Estimates, from a fitted model

ML-estimated compression modulus [gigapascals]:
TbTaAlC | 134
Na2FeGeH8S8 | 22.1
NiGeO3 | 203
TiSiTe | 40.1
Ta2CuO6 | 197
BPt2 | 251
Ta3Br8 | 21.5
BaSc2(As2O7)2 | 64
BaCr4FeSe8 | 55
F3P | 5.1
KBSi3O8 [#2] | 65
CuCl2O6 [#4] | 18.8
Hf2PtC | 221
CsCd3 [#140] | 19.4
Os2.1Fe0.9Sb1.1 [P6322] | 235
Mn0.5Zn3.5 | 86
Au0.19Co0.81Se2 | 90
Sr0.85Tb0.15 | 13.6
ReSeF9 | 14.2
Ba2Y(CdSe2)4 | 42.4
SrSe0.6S0.4 | 50.0
InO2 | 187
Ni2Mo3C0.45N0.55 | 340
HfPd2 | 162
MnGaCoIr | 198
Fe3Ni2O7 | 186
O3Br | 13.4
Li2PdN4O12 | 21.7
H9SbGe4N4 | 17.4
Y6Si7NiO24 | 161
Ga0.04Au0.96Br | 16.9
IrPd | 266